formula & symmetry & method & lowest Drude plasma frequency [eV] \\
\hline
MnNiZnGa & No. 99 & ML-DFT (r2SCAN) & 4.99 \\
HgIn4Te3 & No. 31 & ML-r²SCAN+rVV10 & 0.24 \\
SrAl2RuGa & No. 123 & ML-DFT (r2SCAN) & 3.03 \\
Sc3RhPd2 & No. 123 & ML-DFT (r2SCAN) & 5.32 \\
Sr3LaZn8 & No. 160 & ML-DFT (r2SCAN) & 3.81 \\
Li3Ce4Zr2S2N & No. 63 & ML-DFT (r2SCAN) & 1.20 \\
LaNi6Al6 & No. 71 & ML-DFT (r2SCAN) & 2.37 \\
Ca4PdIn & No. 15 & ML-DFT (r2SCAN) & 2.15 \\
SnNiIr4Ga2 & P4/mmm & ML-DFT (r2SCAN) & 2.89 \\
BaCu6Ga12 & No. 166 & ML-DFT (r2SCAN) & 3.94 \\
MnFeCo2 & No. 36 & ML-DFT (r2SCAN) & 4.46 \\
HfTi2V & No. 123 & ML-DFT (r2SCAN) & 3.06 \\